formula	space group	system	method	remark	result
amorphous Hf62Y21Ca17 oxide	-	-	ML-r²SCAN	a learned potential made the glass	εs 18.0
SnCdP₂	I-42d, no. 122	antisite tin on the cadmium sublattice (SnCd), in the growth that favours it most	ML-r²SCAN with HSE06 band edges	further charges may be stable	formation energy with the Fermi level at midgap 0.37 eV
Fm-3m Pt(111) on Cmc21 Al4CO4(110)	-	-	ML-r²SCAN+rVV10	this method failed a lab check	work of interfacial separation 1.39 J m-2
Li4Ir2Sn	R-3m	-	ML-r²SCAN+rVV10	-	estimated electronic band gap 0.00 eV